Estimated by a model fitted to DFT

When BaSrTi<sub>2</sub>O<sub>6</sub>(110) [perovskite (100)] deposited on CaZrO<sub>3</sub>(010) is calculated with ML-estimated r2SCAN+rVV10, the work of separation is 2.97 J/m².